Surrogate-model predictions

## cubic BAs (F-43m), C on B's site next to Y on B's site
ML-estimated HSE06 results
E_b ((C(B)–Y(B))⁺¹ formed from C(B)⁺¹ + Y(B)⁰, isolated defects minus complex): 0.43 eV